Learned estimates of DFT results.

Calculations on a neutral vacancy on the sulfur sublattice (VS) in S4 Sc5 Si1 [I4/m, #87] (at the S-rich extreme) with ML-r2SCAN yield an energy of formation of 4.48 eV.
Calculations on GdGaO3(110) [Pnma] covered by LiF(100) [Fm-3m] with ML-r2SCAN+rVV10 (remark: this method failed a lab check) yield a work of separation of 0.73 J m⁻².
With ML-r2SCAN+rVV10, we obtain for In2 Ni1 Se4 [P-3m1, #164] an average electron effective mass of 0.196 m_0.
Calculations on nitrogen replacing oxygen (NO) in La3Al5O12 garnet with an ML model of the study of a defect (r2SCAN, against HSE06's band edges, with one trapped carrier's self-interaction removed) (remark: further charges may be stable) yield an E_form (mid-gap Fermi level, growth conditions favoring the defect) of 1.98 eV.
Calculations on Ba2 Sr2 Zn3 [R-3m, #166] with ML-r2SCAN yield an elastic shear modulus of 9.5 GPa.
Calculations on a MoS2(0001) [P63/mmc]/Li3NbO4(110) [I-43m] heterostructure with ML-r2SCAN+rVV10 with HSE06 band edges yield a VBO (MoS2 relative to Li3NbO4) of 1.62 eV.
With ML-HSE06, we obtain for a (011)-oriented surface of calcium metaphosphate (CaP2O6) [P212121, #19] (from the bulk band edges) a VBM depth below vacuum of 9.24 eV.
Calculations on a-Ge32.6Y1.7O61.8N3.9 with ML-r2SCAN (remark: a learned potential made the glass) yield a predicted bandgap with tail states of 3.22 eV.
With ML-r2SCAN, we obtain for Cd1 F11 K2 Li1 O4 Se1 [P-1, #2] an electronic contribution to the dielectric constant of 2.05.
With ML-r2SCAN with hybrid band edges, we obtain for a-Mg0.6Ti0.4O1.97N0.22 in contact with GaN (remark: a learned potential made the glass; this method failed a lab check) a CBO (Mg0.6Ti0.4O1.97N0.22 relative to GaN) of 1.19 eV.
Calculations on amorphous Fe52Co29Zr19 with ML-r2SCAN (remark: a learned potential made the glass) yield a ΔE_f of 0.00 eV/atom.
With ML-r2SCAN, we obtain for the (001) surface of LaInPo [P4/nmm] a surface formation energy of 0.33 J m⁻².
Calculations on Ag2 Al2 Ca1 [P4/nmm, #129] with ML-r2SCAN yield a ħω_p of 5.89 eV.
With ML-PBEsol, we obtain for the (10-10) surface of TiVGeC [P63mc] a vacuum work function of 4.06 eV.
With ML-r2SCAN+rVV10, we obtain for Li2GaC3 [P-3m1] a formation energy per atom of -0.07 eV/atom.
Calculations on chromium replacing zinc (CrZn) in Be1 O4 Zn3 [Pmn21, #31] with ML-HSE06 (remark: further charges may be stable) yield a (+1/0) defect level above the top of the valence band of 2.58 eV.
With ML-HSE06, we obtain for a (100)-oriented surface of C4H6ClLiN10 [P2/c, #13] (from the bulk band edges) a VBM depth below vacuum of 7.02 eV.
Calculations on the In0.625Al0.25Ga0.125As/GaSb heterojunction, coherently strained to (110)-oriented InAs0.8125P0.1875 with ML-HSE06 + SOC (remark: this method failed a lab check) yield a VBO (In0.625Al0.25Ga0.125As relative to GaSb) of -0.75 eV.
Calculations on migration of the manganese vacancy in Cu1 Mn1 O12 V4 [C2, #5] (ion charge: 1, path: the easiest) with ML-HSE06 on a learned potential's paths yield a migration barrier of 1.12 eV.
Calculations on a (110)-oriented surface of Li1 Pd1 Sc1 Sn1 [F-43m, #216] with ML-r2SCAN+rVV10 yield a VBM depth below vacuum of 3.54 eV.
Calculations on B15 Mo3 Rh4 Ru8 [P3m1, #156] with ML-r2SCAN yield a formation energy per atom of -0.37 eV/atom.
Calculations on a-Si₀.₄₄Y₀.₄₄Ta₀.₁₂O₁.₁₈N₀.₄₄ with ML-r2SCAN (remark: a learned potential made the glass) yield a predicted bandgap with tail states of 3.20 eV.
With ML-r2SCAN, we obtain for Co3 Cu1 Ge1 Mn4 Rh4 Si3 [C2, #5] a formation energy per atom of -0.48 eV/atom.
With ML-r2SCAN, we obtain for Hf2 Ir2 Y1 [I4/mmm, #139] a formation energy per atom of -0.90 eV/atom.